Estimated by a model fitted to DFT

| Crystal | Functional | Work of separation [J/m²] |
|---|---|---|
| monoclinic SrBi2O4(100)/orthorhombic SnS(100) stack | ML-r2SCAN+rVV10 | 0.3 |
| rhombohedral Bi4Se3(0001)/cubic Pd3Sn(111) stack | ML-r2SCAN+rVV10 | 1.1 |